ML-r2SCAN meta-GGA predicts that the (11-1) surface of K2RuCl6 (space group C2/m) has an ionization potential (IP) of 6.02 eV. ML-r2SCAN meta-GGA gives the (11-1) surface of K2TiSe3 (space group C2/c) an ionization potential (IP) of 4.66 eV. ML-r2SCAN meta-GGA predicts that the (001) surface of Zn3Cs2SiP4 (space group C222) has an ionization potential (IP) of 1.25 eV. ML-r2SCAN meta-GGA predicts that the (112) surface of V8CdO21 (space group P-1) has an ionization potential (IP) of 8.16 eV. ML-r2SCAN+rVV10 predicts that the (100) surface of SnNTe (space group P2_1/c) has an ionization potential (IP) of 4.48 eV. ML-r2SCAN+rVV10 predicts that the (010) surface of CoAl7N8 (space group Cmc2_1) has an ionization potential (IP) of 5.08 eV. ML-r2SCAN+U+rVV10 predicts that the (011) surface of AsO2 (space group P2_1/c) has an ionization potential (IP) of 7.35 eV. ML-r2SCAN+rVV10 predicts that the (011) surface of Al2PbTe4 (space group Cccm) has an ionization potential (IP) of 5.82 eV.